According to ML-HSE06 hybrid DFT, Sr3Ga2N4 in C2/c has a clamped-ion dielectric permittivity ε(∞) of 5.46. According to ML-r2SCAN+U and HSE06, ordered Al0.5Ga2.5BO6 in Cmm2 has a clamped-ion dielectric permittivity ε(∞) of 3.34.